Estimates from a network trained on simulations for possibly hypothetical materials (not first-principles results):

Crystal, Space group, Method, Elastic constant (C13) [GPa]
In1 O5 Si1 Tb1, C2/c, ML-r²SCAN+rVV10, 97
CaC6, P6/mmm, ML-r2SCAN, 18
Nb2RuAl3 intermetallic, P63/mmc, ML-r2SCAN, 117
CaSc2O4, Pnma, ML-r2SCAN, 89
La2Pd6Zn intermetallic, P-3m1, ML-r2SCAN, 91
PdAg5 intermetallic, Cmmm, ML-r2SCAN, 101
Gd2AgPd2 intermetallic, C2/m, ML-r2SCAN, 67
magnesium bismuth fluoride (Mg2BiF6), Pnnm, ML-r2SCAN, 41